Surrogate-model predictions

Formula  Case  Method  Result
hexagonal GaN  substitutional iron on the gallium sublattice next to nickel in place of one gallium atom  ML-estimated HSE06  binding energy, neutral complex from neutral partners 0.25 eV
litharge-type SnO  complex of the Mg_Sn substitutional defect and an interstitial K atom at nearest-neighbour separation  ML-HSE06  E_B (neutral) 0.4 eV
Hf0.5Zr0.5O2 in hafnia's polar orthorhombic form, with Hf and Zr in alternate (001) planes  Sr substituting for Hf and substitutional Cu on the Zr site side by side  ML-HSE06  binding energy (positive if they attract) (Cu_Zr(0) + Sr_Hf(+1) → Cu_Zr–Sr_Hf(+1)) 1.36 eV
rutile SnO2  Ti on the Sn site beside Li on the Sn site  estimated HSE06  binding energy at E_F = the conduction band's bottom 0.38 eV